Estimated by a model fitted to DFT

We ran ML-HSE06 on O on the C site paired with S in place of one Si atom in 4H-SiC and found that its binding energy of the 0 complex is 2.4 eV.
When a Sc_Si substitution beside B at a Hf site in hafnon, HfSiO4 is calculated with ML-predicted HSE06, the binding energy for E_F pinned at the conduction band's bottom is -0.28 eV.
When Te on N's site next to interstitial F in wurtzite GaN is calculated with estimated HSE06, the pair binding energy at total charge +3 is 0.94 eV.
When a nearest-neighbor pair of a vacant indium site and zinc at an indium site in cubic In2O3 is calculated with surrogate HSE06, the binding energy for all-neutral constituents is 1.29 eV.
We ran ML-estimated HSE06 on a complex of I substituting for O and Sc on the Ce site in fluorite CeO2 and found that its energy gain upon I_O(+1) + Sc_Ce(+1) → I_O–Sc_Ce(+2) is 1.8 eV.
We ran surrogate HSE06 on a hydrogen interstitial beside magnesium replacing a germanium atom in quartz-type GeO2 and found that its binding energy (positive if they attract) (between neutral defects) is 4.52 eV.
We ran ML-predicted HSE06 on the Cd_Hf-S_O pair in m-HfO2 and found that its neutral binding energy is 3.74 eV.
We ran ML-estimated HSE06 on Sr at a site normally held by Zr and a single Fe interstitial on neighbouring sites in HfZrO4 (Pc) (an ordered alloy) and found that its E_B (neutral) is 4.81 eV.